Properties predicted by machine learning for known or invented materials (not calculations).

With ML-r²SCAN+rVV10, we obtain for monolayer ZrNCl/Ga(010) a W_ad (unrelaxed) of 0.19 J/m².
Calculations on monolayer WSe₂/AuIn₂(111) with ML-r²SCAN+rVV10 yield a W_ad (unrelaxed) of 0.39 J/m².
With ML-r²SCAN+rVV10, we obtain for monolayer phosphorene/NiTe₂ a W_ad (unrelaxed) of 0.34 J/m².
With ML-r²SCAN+rVV10, we obtain for monolayer HfS2 on As(0001) a W_ad (unrelaxed) of 0.28 J/m².
With ML-r²SCAN+rVV10, we obtain for monolayer WSSe (Se side down)/Ag(110) a W_ad (unrelaxed) of 0.67 J/m².
Calculations on monolayer BiOCl/Mo(110) with ML-r²SCAN+rVV10 yield a W_ad (unrelaxed) of 0.89 J/m².
With ML-r²SCAN+rVV10, we obtain for monolayer MoSe2 on CuZn(110) a W_ad (unrelaxed) of 0.67 J/m².
With ML-r²SCAN+rVV10, we obtain for monolayer GaS on graphite a W_ad (unrelaxed) of 0.28 J/m².